{"compound": "La4N2Se3", "space_group": "C2/c", "system": "F on Se's site", "method": "ML-HSE06 hybrid DFT", "remark": "further charges may be stable", "transition level above valence band (+1/0) [eV]": 2.4}
{"compound": "C10H12N2O5", "space_group": "P21", "method": "ML-r2SCAN meta-GGA", "electron effective mass [m_e]": 9}